A fitted model's guesses for possibly hypothetical materials (not first-principles results):

| crystal | symmetry | system | method | remark | result |
|---|---|---|---|---|---|
| a-P49Si11Se27Te13 | - | - | an ML model of a learned potential | - | mass density 3.6 g/cc |
| CuPSe2 | P63mc | - | ML-r²SCAN | - | plasma frequency 0.9 eV |
| single-layer BiOCl/NiTe2 | - | - | ML-r2SCAN+rVV10 | - | unrelaxed separation energy per unit area 0.2 J m⁻² |
| Cd(0001)/PdCoO2(01−11) (delafossite type) interface | - | - | ML-r2SCAN+rVV10 | this method failed a lab check | ideal work of separation 1.7 J m⁻² |
| HgCdCs12Te4Se4 | #186 | - | ML-HSE | - | predicted band gap 2.2 eV |
| Cu2Co3 | #166 | (0001) surface plane | ML-r²SCAN | - | work function φ 4.7 eV |
| ScIr2/Ge(100) contact | - | - | ML-r2SCAN with HSE06 band edges | this method failed a lab check | n-type Schottky barrier 0.4 eV |
| K(110) on GaN(11−20) (wurtzite structure) | - | - | ML-r2SCAN+rVV10 with HSE06 band edges | - | n-type Schottky barrier 0.6 eV |
| orthorhombic InGaN2(010) [wurtzite (10-10)] with a rhombohedral AgInO2(11-20) overlayer | - | - | ML-r2SCAN+rVV10 with HSE06 band edges | - | hole barrier from AgInO2 into InGaN2 -0.3 eV |
| Co2GaIn2LuDy2 | #12 | - | ML-r²SCAN | - | E_form -0.4 eV atom⁻¹ |
| amorphous 71SiO2–23.9Al2O3–5.2Y2O3 (mol%) | - | - | ML-HSE | a learned potential made the glass | predicted gap with tail states 5.8 eV |
| Tb2O3 | #62 | Mn_Tb, optimal growth conditions for forming the defect | ML-r2SCAN with HSE06 band edges | further charges may be stable | formation energy (E_F = E_g/2) 1.5 eV |
| WCuBi2O6 | #5 | - | ML-r2SCAN+U and HSE06 | - | ε(0) 41 |
| Al0.25In0.75As/Mg0.3125Hg0.6875Se heterostructure (substrate: GaSb(001)) | - | - | ML-HSE06+SOC | this method failed a lab check | electron barrier from In0.75Al0.25As into Hg0.6875Mg0.3125Se -0.4 eV |
| NaNbO3/NaTa0.5Sb0.5O3 on BiLuO3(001) | - | - | an ML model of a dielectric-dependent hybrid+SOC | this method failed a lab check | electron barrier from NaNbO3 into NaTa0.5Sb0.5O3 0.8 eV |
| CdBiO3 | #146 | - | ML-r2SCAN, quasi-harmonic to first order | - | mean linear thermal expansion coefficient at 300 K from r2SCAN 8 10⁻⁶/K |